Approximate values from a learned model for possibly hypothetical materials (not first-principles results):

Formula, Space group, Case, Functional, Ionization energy [eV]
Pb(SeO3)2, P21/c, "(010) surface, from the bulk band edges", ML-HSE06, 9.61
SnV2O6(0 1 0) surface, C2/m, from the bulk band edges, ML-HSE06, 6.67
BaCrF6(3 1 1) surface, C2/m, from the bulk band edges, ML-HSE06, 9.52
Zn3Si2O7(3 1 0) surface, Cmc21, from the bulk band edges, ML-HSE06, 8.25